According to ML-r²SCAN, triclinic ZnIn$_{2}$O$_{4}$ in P1 has a m$_{e}$* of 0.206 m_e. At the ML-r2SCAN+rVV10 level, C15H10F2O in P-1 shows a m$_{e}$* of 6.3 m_e. At the ML-r²SCAN level, LaPr2BiO6 in Pnma shows a m$_{e}$* of 1.56 m_e. According to ML-r²SCAN, monoclinic SbVO$_{5}$ in P2$_{1}$/c has a m$_{e}$* of 1.39 m_e. At the ML-r2SCAN+rVV10 level, tetragonal Li$_{3}$PSe$_{4}$ in I$\bar{4}$2m shows a m$_{e}$* of 0.70 m_e. At the ML-r2SCAN+U level, Fr2NiO2 in I4/mmm shows a m$_{e}$* of 17.4 m_e. At the ML-r²SCAN level, monoclinic HfMg$_{2}$Sn$_{2}$Ge$_{3}$O$_{14}$ in P2$_{1}$ shows a m$_{e}$* of 0.36 m_e. According to ML-r2SCAN+U+rVV10, tetragonal Cu$_{2}$HfF$_{8}$ in I422 has a m$_{e}$* of 15.5 m_e.